Estimates, from a fitted model

Each compound, then its ML-estimated band gap [eV]
PPbTe3 is 0.79
Ca2FeBrO3 is 2.2
Na2TeWO6 is 3.9
Nd0.05La0.95AsO4 is 5.5
C6.8Ga0.2H4Br is 1.8
RbLiMgSe2 is 3.5
CuGa0.28Bi0.72O2 is 1.8
tetragonal AlKS2 (I-42d, No. 122) is 4.6
KSi5BO12 is 7.6
NaCa6Si3BiO6 is 2.0
Rb2EuNb2S11 is 1.5
Nd1.92Er0.08TeO2 is 2.5
Hg3SbSe4Br is 2.0
K2Na0.92Li0.08RhF6 is 3.3
Ga4SnSb2Se is 0.62
AlAs0.95Sb0.05 is 2.0
GaIn4O8 is 3.2
Cu2Ag3P3O12 is 1.7
Sr6ZrSe8 is 2.3
Gd2IrO4.2N1.8 is 1.8
Rb0.6K0.4Pr2CuSe4 is 1.6
orthorhombic LiAl0.97Ga0.03Se2 (Pna21, No. 33) is 4.1
trigonal ZrSe1.7S0.3 (P-3m1, No. 164) is 1.2
CsNi2BTe3Cl2 is 1.3
Sm0.06Dy0.94CrTeO6 is 2.8
Rb1.8Cs0.2GeB4O9 is 5.4
MnBi2Te2S2 is 0.23
Sr2GeS4 is 3.1
Co1.92Ga0.08GeO4 is 3.3
Ge0.86Sn0.14Bi2Te4 is 0.21
Cu1.85Zn1.06Si0.51Ge0.51S4.07 (I-4) is 2.4
Ca2.55Sr0.45C2B6O16 is 7.2